crystal & symmetry & case & method & remark & result \\
\hline
amorphous P2O5–SrO (41.8 mol% P2O5, 58.2 mol% SrO) & - & - & ML-r²SCAN+rVV10 & a learned potential made the glass & gravimetric density 3.55 g/cc \\
amorphous Si0.79Y0.15Al0.06O1.24N0.44 & - & - & ML-r²SCAN+rVV10 & a learned potential made the glass & gravimetric density 3.03 g/cc \\
CoCdIO6 & #149 & Cd on the I site & ML-DFT-HSE06 & further charges may be stable & transition level ε(0/+) measured from the VBM 0.89 eV \\
solid solution of hydrogen in nickel at a temperature of 750 K & - & - & ML-DFT-r2SCAN & - & free energy of grain boundary segregation -0.27 eV \\
ZnPd6Mg5 & #71 & - & ML-DFT-r2SCAN & - & unscreened plasma frequency 6.67 eV \\
AgMg(110) on Mg-ended MgB2(0001) (aluminium diboride structure) & - & - & ML-r²SCAN+rVV10 & this method failed a lab check & W_sep 1.96 J/m^2 \\
amorphous Zn8Ge20Se72 (at.%) & - & - & ML-r²SCAN+rVV10 & a learned potential made the glass & gravimetric density 4.26 g/cc \\
TaGa3 & I4/mmm & - & ML-DFT-r2SCAN & - & G 90 GPa \\
CdCaCuF6 & #125 & - & ML-DFT-r2SCAN & - & estimated energy band gap 1.46 eV \\
6H-SiC (0001) with a Nb2Se3 overlayer & - & - & ML-r²SCAN with HSE06 band edges & this method failed a lab check & n-type Schottky barrier height 0.35 eV \\
BeLiAsO4 & #82 & (101) slab & ML-RPBE & - & DFT-RPBE NH3 adsorption energy -1.09 eV \\
Pb2CuMgCs4 & #57 & - & ML-DFT-r2SCAN & - & effective hole mass 1.93 m0 \\
C26H34Br2N2 & #57 & - & ML-r²SCAN+rVV10 & - & electron effective mass 5.2 m0 \\
Mn2SnF6 & #169 & (11-20) slab, from the bulk band edges & ML-r²SCAN+U & - & E_vac − E_VBM 6.20 eV \\
Fr3CsZn4Br12 & Cm & - & ML-r²SCAN+rVV10 & without LO-TO splitting & highest-frequency Γ mode without LO–TO splitting 252 1/cm \\
amorphous TiO1.38N0.41 & - & - & ML-r²SCAN+rVV10 & a learned potential made the glass & modulus of elasticity in tension 151 GPa \\
TlAgF5 & #2 & (011) slab, from the bulk band edges & ML-DFT-HSE06 & - & E_vac − E_VBM 9.83 eV \\
Ni2SrSi2 & #70 & - & ML-DFT-r2SCAN & - & unscreened plasma frequency 3.79 eV \\
amorphous La80Si20 oxynitride with 50% N & - & - & ML-r²SCAN+rVV10 & a learned potential made the glass & formation energy E_f -2.50 eV atom⁻¹ \\
Y2ScZr & P4mm & - & ML-r²SCAN+rVV10 & - & G 29.1 GPa \\
CuPd (110) in contact with LaScO3 (001) & - & - & ML-r²SCAN+rVV10 & this method failed a lab check & W_sep 1.44 J/m^2 \\
SrRaNI & #166 & - & ML-r²SCAN+rVV10 & - & effective hole mass 6.2 m0 \\
amorphous Al66Si30P4 oxide & - & - & ML-r²SCAN+rVV10 & a learned potential made the glass & formation energy E_f -3.08 eV atom⁻¹ \\
Hf15SiO32 & Im-3m & neutral O vacancy, O-rich & ML-DFT-r2SCAN & - & formation enthalpy 5.82 eV \\
Cr2YCsO8 & #12 & - & ML-DFT-r2SCAN & - & effective hole mass 4.6 m0 \\
GaN (000-1) with a V2B3 overlayer & - & - & ML-r²SCAN with HSE06 band edges & this method failed a lab check & n-type Schottky barrier height 0.58 eV \\
Hf2Ba2Ge3O12 & #142 & (101) slab, from the bulk band edges & ML-DFT-r2SCAN & - & E_vac − E_VBM 6.17 eV \\
Cr2Mg2S5 & #187 & S vacancy defect & ML-DFT-HSE06 & further charges may be stable & transition level ε(-/0) measured from the VBM 1.72 eV \\
Al0.875Ga0.125P0.125Sb0.875/AlAs heterostructure, strained to In0.375Al0.625As (001) & - & - & ML-HSE06+SOC & this method failed a lab check & electron barrier from Al0.875Ga0.125P0.125Sb0.875 into AlAs -0.22 eV \\
CaSn0.5Ge0.5O3/Ba0.5Ca0.5HfO3 on Ba0.5Pb0.5TiO3(001) & - & - & an ML model of a dielectric-dependent hybrid+SOC & this method failed a lab check & hole barrier from CaSn0.5Ge0.5O3 into Ba0.5Ca0.5HfO3 -0.08 eV \\
Mn3V2Ga6Re11Si20Sn6 & P-1 & (01-1) surface & ML-DFT-r2SCAN & - & surface formation energy 1.61 J/m^2 \\
InAlAs2 (001) with a LaTe overlayer & - & - & ML-DFT-r2SCAN & - & interface energy 0.06 J/m^2 \\